| Crystal | Space group | Case | Method | Work function [eV] |
|---|---|---|---|---|
| DyVSb | I4/mmm | (001) facet | ML-r2SCAN | 2.54 |
| Ca11Ga2Ag7B2 | R3m | (11-20) facet | ML-r2SCAN | 2.80 |
| CrFe6Ga | P4/mmm | (110) facet | ML-r2SCAN | 4.31 |
| VW6Mo5 | Immm | (103) facet | ML-r2SCAN | 4.17 |